Formula	Symmetry	Method	Predicted band-gap energy [eV]
trigonal Bi₃Sn₇InMg₇As₁₄	No. 162	ML-HSE06	0.00
rhombohedral Cd₄MgNa₃O₈	No. 160	ML-HSE06	0.00
tetragonal Al₂InTlP₄	No. 82	ML-HSE06	1.95
orthorhombic AlFeBaZnO₅	No. 19	ML-HSE06	3.86
monoclinic Ga₂Te₃ (digallium tritelluride)	No. 9	ML-HSE06	1.29
monoclinic CdLuFrTe₃	No. 12	ML-DD-r²SCANH with spin-orbit coupling	2.43
monoclinic NH₄La(SO₄)₂ (ammonium lanthanum sulfate)	No. 11	ML-HSE06	7.38
triclinic IrTlCs₂Br₄Cl₇	No. 2	ML-HSE06	1.01
MgBaF5	P-1	ML-HSE06	2.79
monoclinic OsCs₅O₆	No. 12	ML-HSE06	1.26
triclinic NH₄K₃Ge₄Br₁₂	No. 1	ML-HSE06	3.44
cubic NiFe₄Cr	No. 216	ML-HSE06	0.00